Neural-network predictions for possibly hypothetical materials (not calculations)

Zn3AlB6PO12 [R3m] by ML-r²SCAN → static dielectric constant 7.6
Ca3Sc3N5 [P-1] by ML-r²SCAN → static dielectric constant 18.8
Rb7Fe14MoF46 [R-3c] by ML-r²SCAN+U and HSE06 → static dielectric constant 7.8
Mg4SnAs2Se3 [I-4m2] by ML-r²SCAN → static dielectric constant 8.7
CoGe(LuO3)2 [R-3] by ML-r²SCAN+U and HSE06 → static dielectric constant 17.0
Na4Ca3Al6Co4Ge5O30 [P-1] by ML-r²SCAN → static dielectric constant 9.9
Rb2K2RuO4 [C2/m] by ML-r²SCAN0 → static dielectric constant 7.9
nickel(II) iodide (NiI2) [P-3m1] by ML-r²SCAN+U+rVV10 and PBEsol+U → static dielectric constant 8.5